Estimates, from a fitted model

For each compound: ML-estimated band gap energy [eV]; ML-estimated formation enthalpy [eV per atom]; ML-estimated melting temperature [kelvin]
Cs<sub>2</sub>TiAg<sub>2</sub>Se<sub>4</sub> is 2.02 -1.02 1187
CsHfCuTe3 is 0.54 -0.92 1303
Sn<sub>0.88</sub>Al<sub>0.12</sub>O<sub>2</sub> is 4.09 -2.09 1911
GaSb<sub>0.9</sub>As<sub>0.1</sub> is 0.65 -0.23 974
double perovskite Ca<sub>2</sub>CrSbO<sub>6</sub> is 2.57 -2.64 2208
B<sub>4</sub>H<sub>6</sub>S<sub>4</sub>Cl is 4.18 -0.30 416
MoSe1.87Te0.13 is 1.43 -0.74 1496
Zn0.1Sr0.9Se is 3.37 -2.17 1832
InP<sub>0.85</sub>Sb<sub>0.15</sub> is 0.99 -0.30 1151
Na<sub>2</sub>Fe(SeO<sub>4</sub>)<sub>2</sub> (space group P2<sub>1</sub>/c) is 2.40 -1.39 911
PAsS<sub>3</sub> is 2.58 -0.24 582
LiYbAlF<sub>5.2</sub>Cl<sub>0.8</sub> (space group P-31c) is 3.62 -3.65 1176
SrLi2GeSe4 is 2.54 -1.28 1217
Bi<sub>4</sub>Te<sub>0.05</sub>S<sub>4.95</sub> is 0.85 -0.31 1022
Ga<sub>0.796</sub>In<sub>0.204</sub>As<sub>0.1</sub>Sb<sub>0.9</sub> is 0.53 -0.21 915
CdLi(BS2)3 is 3.16 -0.68 877
Cd0.99Ga0.01Se is 1.77 -0.73 1495
InAs<sub>0.91</sub>P<sub>0.09</sub> is 0.45 -0.30 1135
Ru<sub>3</sub>(B<sub>25</sub>Si<sub>4</sub>)<sub>2</sub> is 2.26 -0.14 1992
Tl0.01Bi2Te1.9Se1.1 is 0.27 -0.21 891
Ge<sub>0.75</sub>Si<sub>0.25</sub>O<sub>2</sub> is 5.74 -2.26 1364
Sm<sub>1.5</sub>Y<sub>1.5</sub>FeO<sub>6</sub> is 2.40 -3.32 2105
barium nickel diphosphate is 4.33 -2.61 1539
K3SnI6Br is 1.64 -1.13 634
Mn<sub>0.1</sub>Sn<sub>0.9</sub>Te (space group Fm-3m) is 0.25 -0.30 987
GaN<sub>0.7</sub>Sb<sub>0.3</sub> is 0.93 -0.35 1363
BaSr<sub>0.08</sub>Sm<sub>1.92</sub>CuO<sub>5</sub> is 2.16 -2.99 2146
Gd<sub>2</sub>VZnBiO<sub>8</sub> is 2.80 -2.70 1552
CrHBr is 2.16 -0.53 794
PCuPt<sub>0.1</sub>S<sub>2.9</sub> is 1.91 -0.34 853
Sb2S0.01Se2.99 is 1.15 -0.26 865
Cs<sub>2</sub>VCuS<sub>4</sub> is 1.80 -1.13 1130